A fitted model's guesses for known or invented materials (not calculations)

We ran ML-r2SCAN+rVV10 on the Mo2Te2O7F2 bilayer (remark: this method failed a lab check) and found that its ideal work of separation is 0.659 J/m². When Pmc21 InGaN2(010) [wurtzite (10-10)] on Pca21 Bi2MoO6(100) is calculated with ML-r2SCAN+rVV10 with HSE06 band edges, the band offset VBM(film) − VBM(substrate) is 1.26 eV. When LiInSiO4 (Pnma) is calculated with ML-DFT-r2SCAN, the electron effective mass is 0.44 mₑ. When La2Mn14Nb7SnP8 (Amm2) is calculated with ML-DFT-r2SCAN, the formation energy is -0.64 eV atom⁻¹. When the In0.5Al0.0625Ga0.4375As–GaAsSb (Sb fraction 0.75) heterointerface, strained to InAs (001) is calculated with ML-HSE06 + spin-orbit coupling (remark: this method failed a lab check), the band offset VBM(first layer) − VBM(second layer) is -0.40 eV. When a (100)-oriented BaNb2O6 surface (Pbam) (from the bulk band edges) is calculated with ML-DFT-HSE06, the valence band maximum below the vacuum level is 7.10 eV. When glassy (HfO2)0.768(SrO)0.222(Ta2O5)0.01 is calculated with ML-DFT-r2SCAN (remark: a learned potential made the glass), the static relative permittivity is 17.1. We ran ML-DFT-r2SCAN on a stack with a mixed oxide of cerium (75%) and titanium (25%) between amorphous SiO2 and amorphous HfO2 (remark: a learned potential made the glass; this method failed a lab check; the HfO2 is largely crystalline) and found that its ΔVT is -0.449 V. We ran ML-DFT-r2SCAN on Sn4SbTe2 (Pmc21) and found that its formation energy is -0.12 eV atom⁻¹. We ran ML-DFT-r2SCAN on a crystalline CuIr gate on a-Al2O3 (remark: a learned potential made the glass; this method failed a lab check) and found that its effective work function is 5.10 eV. When Ta3Sb2AsO14 (P1) is calculated with ML-r2SCAN, quasi-harmonic to first order, the r2SCAN-calculated average linear thermal expansivity at T = 300 K is 3.9 ppm/°C. We ran ML-r2SCAN+rVV10 on Ca2ZnSe3 (Pnma) and found that its electron effective mass is 0.46 mₑ. We ran ML-DFT-r2SCAN on FrCsB8O12 (Pc) and found that its predicted energy band gap is 4.88 eV. We ran ML-DFT-r2SCAN on glassy (GeO2)0.964(Ta2O5)0.036 (remark: a learned potential made the glass) and found that its predicted electronic band gap taking tail states into account is 3.86 eV. When Se-doped Rh at 500 K is calculated with ML-DFT-r2SCAN, the free energy of grain boundary segregation is -1.14 eV. When CsB2C12 (P6/m) is calculated with ML-r2SCAN, quasi-harmonic to first order, the r2SCAN-calculated average linear thermal expansivity at T = 300 K is 8.2 ppm/°C. When the cubic SrTl(111)/tetragonal Ni3P(101) interface is calculated with ML-r2SCAN+rVV10 (remark: this method failed a lab check), the work of separation W_sep is 2.28 J/m². We ran ML-r2SCAN+rVV10 on amorphous Sb13Ge13Te74 (remark: a learned potential made the glass) and found that its Young's modulus of elasticity is 20.5 GPa. When Sr0.5Pb0.5TiO3/PbTiO3 on Sr0.5Pb0.5Zr0.25Ti0.75O3(001) is calculated with an ML model of a dielectric-dependent hybrid + spin-orbit coupling (remark: this method failed a lab check), the band offset CBM(second layer) − CBM(first layer) is -0.08 eV. We ran ML-r2SCAN+rVV10 on the (0001) surface of RuBr3 (P63/mcm) and found that its specific surface energy is 0.12 J/m². We ran ML-r2SCAN+rVV10 on the orthorhombic Ir3Si4(100)/cubic MgAg(100) interface (remark: this method failed a lab check) and found that its work of separation W_sep is 2.48 J/m². When melt-quenched amorphous Mo71B29 is calculated with ML-DFT-r2SCAN (remark: a learned potential made the glass; the modulus is about 15% above a fully relaxed glass's), the Young's modulus of elasticity is 237 GPa. When Co at infinite dilution in Ir (Fm-3m) is calculated with ML-DFT-r2SCAN, the enthalpy of solution from the pure element is 0.12 eV. We ran ML-DFT-r2SCAN on Y-doped Co at 550 K and found that its free energy of grain boundary segregation is -1.52 eV.